We used a machine-learned model to estimate what the named method would give for every value below; these are not calculations or measurements. Some random noise has been added.

For a film of Os(0001) on ZrO2-ended BaZrO3(001) (cubic perovskite structure) with 9.5 atoms of N per square nanometre at the interface (remark: not checked against measurements), ML-estimated r2SCAN gives the relaxed adhesion energy (work per area to split the interface, minimized over which surface keeps the impurity) as 0.76 J/m2.
This section concerns NbB(010) (CrB structure) covered first with C at a dose of 9.6e14 cm^-2 and then with Mo(110) (remark: not checked against measurements), whose work of separation (relaxed, with the impurity staying on whichever surface gives the lower energy) in ML-estimated r2SCAN is 4.8 J/m².
For a system consisting of a defect pair in SiGe, ordered as zinc blende (the real alloy is random) with the Cd_Ge substitutional defect next to the Co-on-Ge substitution, the ML-estimated HSE06 pair stabilization energy (energy saved by combining two neutral defects into a neutral complex) is 0.38 eV.
Method: ML-estimated r2SCAN; property: segregation energy (final minus initial energy as the dopant leaves the semiconductor interior for the best interface site); structure: O at an interstitial site at the interface between amorphous ScTaO4 and SiGe(001) (remark: an idealized interface; a learned potential made the glass); value: -0.91 eV.
For the nearest-neighbour pair of substitutional Ca on the Ge site and Sr at a site normally held by Ge in Ge (remark: all defects neutral), the defect-pair binding energy expected from ML-estimated HSE06 is 2.2 eV.
Modelling substitutional Bi on the Si site at the buried interface of amorphous Hf2La2O7-covered Si(001) (remark: an idealized interface; a learned potential made the glass) with ML-estimated r2SCAN, one finds that the segregation energy (negative when the best interface site is more stable than a site inside the semiconductor) is -0.3 eV.
Using ML-estimated HSE06, we find that the neutral-interstitial binding energy for Si (Fd-3m) containing an extra Al atom between lattice sites attached to a dopant-vacancy complex of composition N4V is 1.32 eV.
ML-estimated r2SCAN+rVV10 | rock salt-type MgO(110) covered first with Cl at a coverage of 0.38 ML and then with TiN(001) (remark: this method failed a lab check: a work of adhesion's change between two substrates) | relaxed adhesion energy (work per area to split the interface, minimized over which surface keeps the impurity) | 0.8 J/m2
Our ML-estimated HSE06 estimate of the defect-defect binding energy for a pair of adjacent defects in β-Si3N4 comprising Ag at an interstitial site and C at a site normally held by N (remark: all defects neutral) is about 4.4 eV.
The value we adopt for the ML-estimated r2SCAN interface segregation energy (referenced to the dopant inside the semiconductor, negative if the best interface site attracts it) of Al occupying one Si site sitting between the IrGa film and the Si(110) surface (remark: an idealized interface) is -2.24 eV.
If you need the solute segregation energy (energy with the dopant at its preferred interface site less that with it in the semiconductor) for Mg on the Si sublattice at the boundary between Si(110) and a film of Mo3Ge (A15) (remark: an idealized interface), ML-estimated r2SCAN gives -3.0 eV.
This section concerns the In_Ge substitutional defect paired with a single Li interstitial at nearest-neighbour distance in Ge, whose binding energy (drop in energy from two distant neutral defects to one neutral pair) in ML-estimated HSE06 is 1.28 eV.
The work of separation (relaxed, with the impurity staying on whichever surface gives the lower energy) that ML-estimated r2SCAN+rVV10 assigns to an overlayer of Mg(0001) on Ti-ended 211 MAX-type Ti2AlN(0001) with 11.1 C atoms per square nanometre at the buried interface (remark: this method has passed no lab check, and failed one on pairs that react) is about 2.9 J/m2.
